Machine-learning estimates, not calculations

tetragonal ZrSiO₄(110) with an orthorhombic Mg₂SiO₄(100) overlayer / estimated r2SCAN+rVV10 / ideal work of separation (W_sep) 0.8 J/m²
monoclinic Nb₂Se(001) with a cubic Mo₃Ga(100) overlayer / estimated r2SCAN+rVV10 / ideal work of separation (W_sep) 2.3 J/m²
Pbam Ru5Si3(110) on Pm-3m HoHg(100) / estimated r2SCAN+rVV10 / ideal work of separation (W_sep) 3.9 J/m²
orthorhombic ZrO₂(110) with an orthorhombic MgSiN₂(010) overlayer / estimated r2SCAN+rVV10 / ideal work of separation (W_sep) 2.4 J/m²
cubic YRh₂(110) with a cubic ScRh₃(110) overlayer / estimated r2SCAN+rVV10 / ideal work of separation (W_sep) 4.6 J/m²
cubic Na₃OCl(100) with a cubic NbN(100) overlayer / estimated r2SCAN+rVV10 (remark: this method failed a lab check: work of separation) / ideal work of separation (W_sep) 1.8 J/m²
RuAl(110) bonded to SiO₂(101) (α-cristobalite structure) / estimated r2SCAN+rVV10 (remark: this method failed a lab check: a work of adhesion's change between two substrates) / separation work 0.4 J/m²
cubic Ba₂MgWO₆(110) with a hexagonal NbAu₂(11-20) overlayer / estimated r2SCAN+rVV10 (remark: this method failed a lab check: work of separation) / ideal work of separation (W_sep) 2.2 J/m²
CuZn(110) on HfO2(101) (tetragonal zirconia structure) / estimated r2SCAN+rVV10 (remark: this method failed a lab check: a work of adhesion's change between two substrates) / separation work 0.7 J/m²
cubic TbHg(110) with a rhombohedral Ni₃S₂(10-11) overlayer / estimated r2SCAN+rVV10 / ideal work of separation (W_sep) 2.3 J/m²
P63/mmc Cr2AlC(10-10) on I4/mmm Ba2ZnN2(110) / estimated r2SCAN+rVV10 (remark: this method failed a lab check: work of separation) / ideal work of separation (W_sep) 1.5 J/m²
cubic YNiSb(110) with a tetragonal TiH₂(112) overlayer / estimated r2SCAN+rVV10 (remark: this method failed a lab check: work of separation) / ideal work of separation (W_sep) 2.2 J/m²
hexagonal Li₃P(0001) with a cubic YH₂(111) overlayer / estimated r2SCAN+rVV10 (remark: this method failed a lab check: work of separation) / ideal work of separation (W_sep) 0.9 J/m²
cubic HoRh(110) with a cubic Fe(100) overlayer / estimated r2SCAN+rVV10 / ideal work of separation (W_sep) 3.3 J/m²
hexagonal Hf₅Al₃N(10-10) with a trigonal NiTe₂(0001) overlayer / estimated r2SCAN+rVV10 / ideal work of separation (W_sep) 1.8 J/m²
In(101) bonded to BaO(110) (rock salt structure) / estimated r2SCAN+rVV10 (remark: this method failed a lab check: a work of adhesion's change between two substrates) / separation work 1 J/m²
orthorhombic Bi₂O₂S(021) with an orthorhombic HfTe₅(010) overlayer / estimated r2SCAN+rVV10 (remark: this method failed a lab check: work of separation) / ideal work of separation (W_sep) 0.4 J/m²
cubic FeCo(110) with a tetragonal TaMoN(001) overlayer / estimated r2SCAN+rVV10 / ideal work of separation (W_sep) 2.4 J/m²
cubic Rb₂TeCl₆(111) with a trigonal PdTe₂(0001) overlayer / estimated r2SCAN+rVV10 (remark: this method failed a lab check: work of separation) / ideal work of separation (W_sep) 0.2 J/m²
hexagonal LiPd(0001) with a cubic Nb₃Te(111) overlayer / estimated r2SCAN+rVV10 / ideal work of separation (W_sep) 3.6 J/m²
cubic Na₂S(110) with a cubic NaCl(110) overlayer / estimated r2SCAN+rVV10 / ideal work of separation (W_sep) 0.4 J/m²
cubic NiAl(110) with a cubic Fe₃Si(100) overlayer / estimated r2SCAN+rVV10 / ideal work of separation (W_sep) 3.5 J/m²
trigonal GeO₂(10-11) with a cubic SmRh(110) overlayer / estimated r2SCAN+rVV10 (remark: this method failed a lab check: work of separation) / ideal work of separation (W_sep) 2.9 J/m²
Pm-3m RbGeI3(100) on R-3m LaCuO2(01-12) / estimated r2SCAN+rVV10 / ideal work of separation (W_sep) 0.4 J/m²
Y(0001) on Sr-ended SrZrO3(010) (orthorhombic perovskite structure) / estimated r2SCAN+rVV10 (remark: this method failed a lab check: a work of adhesion's change between two substrates) / separation work 1.5 J/m²
tetragonal TaRu(101) with a cubic Rh(111) overlayer / estimated r2SCAN+rVV10 / ideal work of separation (W_sep) 5.8 J/m²
cubic KBr(110) with an orthorhombic WTe₂(001) overlayer / estimated r2SCAN+rVV10 (remark: this method failed a lab check: work of separation) / ideal work of separation (W_sep) 0.2 J/m²
cubic TmMg(100) with a tetragonal Zr₃Ge(100) overlayer / estimated r2SCAN+rVV10 / ideal work of separation (W_sep) 2.8 J/m²
Pm-3m Pd3Sn(111) on Fd-3m ZnGa2O4(111) / estimated r2SCAN+rVV10 (remark: this method failed a lab check: work of separation) / ideal work of separation (W_sep) 2.3 J/m²
monoclinic HfSe₃(001) with an orthorhombic Sn₂S₃(101) overlayer / estimated r2SCAN+rVV10 / ideal work of separation (W_sep) 0.2 J/m²
tetragonal TiAl(110) with a hexagonal SrAg₅(0001) overlayer / estimated r2SCAN+rVV10 / ideal work of separation (W_sep) 2.5 J/m²
rhombohedral LaCuO₃(10-14) with a cubic NbN(100) overlayer / estimated r2SCAN+rVV10 / ideal work of separation (W_sep) 4.4 J/m²